ordered CaMg3Cd0.5Hg1.5Sb4 (P3m1) by ML-hybrid DFT (HSE06) -> optical permittivity ε_opt 12.7
MnP2O8 (C2/c) by ML-r²SCAN+U and HSE06 -> optical permittivity ε_opt 3.48